These notes report only estimates from a machine-learned model of what the named methods would give, not calculations or measurements. Some random noise has been added.

The entry for the W(110)/LaPO4(010) (monazite structure) stack with Cl at a dose of 7.0e14 cm^-2 between the layers (remark: not checked against measurements) records the ML-r2SCAN relaxed separation energy per unit area as about 0.15 J/m2.
The ML-r2SCAN value of the relaxed adhesion energy (work per area to split the interface, minimized over which surface keeps the impurity) for the Ta(110)/Al-ended 211 MAX-type Ti2AlN(0001) boundary decorated with 6.5 atoms of Cl per square nanometre (remark: not checked against measurements) is 0.1 J/m².
According to ML-r2SCAN, the relaxed adhesion energy (work per area to split the interface, minimized over which surface keeps the impurity) for an interface holding N impurities at 1.4e15 cm⁻² between Ru(0001) and baddeleyite-type ZrO2(-111) (remark: not checked against measurements) equals 0.2 J/m2.
The value we adopt for the ML-r2SCAN separation energy per unit area (after relaxation, impurity kept on the side that minimizes the energy) of the Au(111)/rock salt-type HfN(110) interface with Mg at an areal density of 2.8 nm^-2 (remark: not checked against measurements) is about 2.6 J/m2.
Within ML-r2SCAN, the interfacial work of separation (both surfaces relaxed, impurity retained by the one that binds it more strongly) for the Pt(001)/Re-ended ReB2(0001) (rhenium diboride structure) interface with S at 2/3 monolayer coverage (remark: not checked against measurements) comes to about 0.8 J/m².
Going by ML-r2SCAN, the work of separation for the Bi(0001)/anti-anatase-type Mo2N(100) interface after the addition of 11.9 atoms/nm² of H (remark: not checked against measurements) should be about 0.0 J/m².
Next is Ru(0001) deposited over Si at an areal density of 2.5 nm^-2 on Ta2O5(100) (B-type pentoxide structure) (remark: this method failed a lab check: a work of adhesion's change between two substrates), where ML-r2SCAN+rVV10 puts the separation energy per unit area (after relaxation, impurity kept on the side that minimizes the energy) at 1.1 J/m2.
The ML-r2SCAN+rVV10 prediction for the work of separation (relaxed, with the impurity staying on whichever surface gives the lower energy) of Sn(100)/δ-MoN-type MoN(0001) with H impurities at 1.1e15 cm⁻² between film and substrate (remark: this method has passed no lab check, and failed one on pairs that react) is 0.7 J/m2.
Checked the ML-r2SCAN relaxed work of separation (cost per unit area of detaching the film, with the impurity on the more favourable face) for Sb(0001) bonded to SrF2(111) (fluorite structure) with Cr at 1.12 monolayer coverage in between (remark: not checked against measurements) and got 0.41 J/m2.
Based on ML-r2SCAN+rVV10, the separation energy per unit area (after relaxation, impurity kept on the side that minimizes the energy) for the La(111)/Ti-ended TiB2(0001) (aluminium diboride structure) interface after the addition of 8.4 atoms of F per square nanometre (remark: this method has passed no lab check, and failed one on pairs that react) is estimated at about 1.5 J/m².
Checked the ML-r2SCAN+rVV10 work of separation for YVO4(100) (zircon structure) covered first with a sheet density of 1.3e15 Al atoms per cm² and then with Bi(0001) (remark: this method failed a lab check: a work of adhesion's change between two substrates) and got about 0.8 J/m2.
If you need the work of separation for Ta(110) deposited over 0.17 ML of S on rock salt-type TiN(001) (remark: not checked against measurements), ML-r2SCAN gives 0.6 J/m2.
Our ML-r2SCAN+rVV10 estimate of the work of adhesion (energy per area to part the interface into relaxed surfaces, leaving the impurity where the energy is lower) for a film of Cu(111) on tugarinovite-type MoO2(-101) with Si at 0.20 monolayer coverage at the interface (remark: this method has passed no lab check, and failed one on pairs that react) is 1.4 J/m2.
The short answer is that the ML-r2SCAN+rVV10 separation energy per unit area (after relaxation, impurity kept on the side that minimizes the energy) for a layer of Pt(001) on a substrate of rutile-type RuO2(100) with 9.6 atoms of O per square nanometre sandwiched between them (remark: this method has passed no lab check, and failed one on pairs that react) is 1.9 J/m2.
Within the ML-r2SCAN approximation, the work of separation (relaxed separated slabs minus the joined interface, per unit area, with the impurity on its preferred side) for Na(110)/B-ended MoB2(0001) (rhombohedral MoB2 structure) with 8.5 atoms/nm² of Mg between film and substrate (remark: not checked against measurements) takes the value 0.8 J/m2.
Next is the In(101)/anti-CdI2-type Ta2C(0001) boundary decorated with 8.0 atoms of P per square nanometre (remark: this method has passed no lab check, and failed one on pairs that react), where ML-r2SCAN+rVV10 puts the relaxed work of separation (cost per unit area of detaching the film, with the impurity on the more favourable face) at about 1.4 J/m2.
Evaluating the interfacial work of separation (both surfaces relaxed, impurity retained by the one that binds it more strongly) for ZnO(10-10) (wurtzite structure) coated with Sb(0001), with O impurities at 8.0e14 cm⁻² at the boundary (remark: not checked against measurements) with ML-r2SCAN gives about 0.3 J/m2.
